ML-DFT-r2SCAN predicts that Si12Ni15Ag8Pt4 (P-1) has a formation energy from the elements of -0.37 eV/atom.
an ML model of a learned potential gives As26S42Sb19Te13 glass a ρ of 4.13 g/cc.
ML-DFT-r2SCAN gives the Si(001)–RhO2 interface a γ_int of -5.94 J/m^2.
ML-DFT-r2SCAN predicts that Sc2BP4NO13 (P-1) (remark: without LO-TO splitting) has a highest phonon wavenumber at q = 0 (without LO–TO splitting) of 1349 1/cm.